Values estimated by a neural network for possibly hypothetical materials (not first-principles results)

ML-r2SCAN+rVV10 shifted to the HSE06 gap gives tetragonal CdZnS2 (cadmium zinc sulfide) (space group P-4m2, no. 115) an ideal solar cell efficiency for a 0.5 μm thick absorber with direct absorption only of 12.0 %.
ML-r2SCAN shifted to the HSE06 gap gives ZnMgSe2 (space group P-4m2) an ideal solar cell efficiency for a 0.5 μm thick absorber with direct absorption only of 5.8 %.
ML-r2SCAN shifted to the HSE06 gap predicts that triclinic Ba3In2O15Ti3Y2 (space group P-1, no. 2) has an ideal solar cell efficiency for a 0.5 μm thick absorber with direct absorption only of 0.0 %.
ML-r2SCAN shifted to the HSE06 gap gives trigonal O6SiSrTe (space group P312, no. 149) an ideal solar cell efficiency for a 0.5 μm thick absorber with direct absorption only of 0.0 %.
ML-r2SCAN shifted to the HSE06 gap gives monoclinic AlGaNa4O10Ta2 (space group Cc, no. 9) an ideal solar cell efficiency for a 0.5 μm thick absorber with direct absorption only of 0.1 %.
ML-r2SCAN+U shifted to the HSE06 gap gives rhombohedral Cu4Ti3O8 (copper titanium oxide) (space group R32, no. 155) an ideal solar cell efficiency for a 0.5 μm thick absorber with direct absorption only of 14.2 %.
ML-r2SCAN shifted to the HSE06 gap + SOC predicts that rhombohedral Mg3PbCl8 (magnesium lead chloride) (space group R-3m, no. 166) has an ideal solar cell efficiency for a 0.5 μm thick absorber with direct absorption only of 0.1 %.
ML-r2SCAN+U+rVV10 shifted to the HSE06 gap predicts that monoclinic Mg2MnBr6 (magnesium manganese bromide) (space group P21/c, no. 14) has an ideal solar cell efficiency for a 0.5 μm thick absorber with direct absorption only of 0.0 %.
ML-r2SCAN+U shifted to the HSE06 gap gives AlCrO4F (space group Fddd) an ideal solar cell efficiency for a 0.5 μm thick absorber with direct absorption only of 0.5 %.
ML-r2SCAN+rVV10 shifted to the HSE06 gap predicts that Ba4SrHI8Cl3 (space group P-1) has an ideal solar cell efficiency for a 0.5 μm thick absorber with direct absorption only of 0.0 %.
ML-r2SCAN+rVV10 shifted to the HSE06 gap predicts that triclinic C24H34Cl4N2S4Ti (space group P-1, no. 2) has an ideal solar cell efficiency for a 0.5 μm thick absorber with direct absorption only of 6.0 %.
ML-r2SCAN shifted to the HSE06 gap predicts that monoclinic Tl2ZnS3 (thallium zinc sulfide) (space group Cc, no. 9) has an ideal solar cell efficiency for a 0.5 μm thick absorber with direct absorption only of 26.3 %.